# Output of a DFT surrogate for possibly hypothetical materials (not calculations)

compound  symmetry  method  ε_elec from r2SCAN
Ca4GeSe5  I4, No. 79  ML-DFT (r2SCAN)  6.42